Surrogate-model predictions

ML-predicted r2SCAN+rVV10 gives F-43m InP(110) on Fm-3m Rb2PbCl6(110) a work of separation of 0.82 J/m2.
ML-predicted r2SCAN+rVV10 gives Fm3̄m Li₂Se(111) covered by Pm3̄m TbHg(110) (remark: this method failed a lab check: work of separation) a work of separation of 0.75 J/m2.
ML-predicted r2SCAN+rVV10 predicts that P3₁21 BiPO₄(0001) covered by Fm3̄m Rh(111) (remark: this method failed a lab check: work of separation) has a work of separation of 1.08 J/m2.
ML-predicted r2SCAN+rVV10 gives R3̄m SnSb₂Te₄(0001) covered by P6₃/mmc Hf₃Al₃C₅(0001) (remark: this method failed a lab check: work of separation) a work of separation of 1.48 J/m2.
ML-predicted r2SCAN+rVV10 gives Pmc2₁ AlGaN₂(010) [wurtzite (10-10)] covered by Pm3̄m ZrRu(110) (remark: this method failed a lab check: work of separation) a work of separation of 2.84 J/m2.
ML-predicted r2SCAN+rVV10 predicts that P2₁/c As₂Se₃(010) covered by C2/m SrBi₂O₄(100) has a work of separation of 0.27 J/m2.
ML-predicted r2SCAN+rVV10 gives Cmcm SrSn(001) covered by P6₃/mmc Nb₂GaC(0001) a work of separation of 2.06 J/m2.
ML-predicted r2SCAN+rVV10 gives Fm3̄m ZrO₂(110) covered by P6₃/m Ti₃Se₄(101̄0) (remark: this method failed a lab check: work of separation) a work of separation of 1.78 J/m2.
ML-predicted r2SCAN+rVV10 predicts that Pm-3m NiAl(110) on I-42d AgGaTe2(110) (remark: this method failed a lab check: work of separation) has a work of separation of 1.21 J/m2.
ML-predicted r2SCAN+rVV10 predicts that F4̄3m InAs(100) covered by I4/mmm Rb₂CaH₄(001) has a work of separation of 0.54 J/m2.
ML-predicted r2SCAN+rVV10 predicts that Fm3̄m YSb(100) covered by Fm3̄m Fe₃Al(100) has a work of separation of 2.01 J/m2.
ML-predicted r2SCAN+rVV10 gives Pnma TiB(101) covered by Fm3̄m TaN(100) a work of separation of 4.04 J/m2.
ML-predicted r2SCAN+rVV10 gives Pt(111)/B-ended VB₂(0001) (remark: this method has passed no lab check, and failed one on pairs that react) a work of separation of 3.75 J/m2.
ML-predicted r2SCAN+rVV10 predicts that P6/mmm NdGa₂(0001) covered by Cmcm Fe₃Al₂Si₄(001) has a work of separation of 3.1 J/m2.
ML-predicted r2SCAN+rVV10 gives P4/mmm BaNb₇O₉(001) covered by Fm3̄m GdSb(100) a work of separation of 1.76 J/m2.
ML-predicted r2SCAN+rVV10 predicts that Pm3̄n Nb₃Pt(111) covered by P6₃/mmc Tm(0001) has a work of separation of 3.73 J/m2.